# Learned estimates of DFT results for real and hypothetical materials

When Cd3CrO6 in R3m is calculated with ML-r²SCAN+U, the mean electron mass is 5.8 electron masses. When Co₅Cr₃Ti₂ in No. 166 is calculated with ML-r²SCAN, the bulk modulus is 182 GPa. We ran ML-r²SCAN on Ga₂Li₄Nb₄O₂₅Ti₅ in No. 1 (remark: without LO-TO splitting) and found that its top optical phonon is 922 cm⁻¹. We ran ML-HSE06+SOC on the In₀.₀₆₂₅Al₀.₉₃₇₅As₀.₁₈₇₅Sb₀.₈₁₂₅/CdₓMg₁₋ₓSe (x = 0.0625) interface, coherently strained to (110)-oriented InP (remark: this method failed a lab check) and found that its hole barrier from the first layer into the second is 2.34 eV. When O₂₄Ti₁₁Zr in No. 7 is calculated with ML-HSE06, the electronic permittivity is 5.64. When ZrS₂ monolayer on a VTe₂ electrode is calculated with ML-r²SCAN+rVV10 with HSE06 band edges (remark: this method failed a lab check), the electron barrier is 0.27 eV. We ran ML-r²SCAN on the As–Nb antisite pair in As₂Nb₃ in No. 83 (charge: 0) and found that its energy to exchange two nearby atoms is 4.74 eV. We ran ML-r²SCAN on AuGaNi₂ in No. 123 and found that its plasma frequency is 3.02 eV.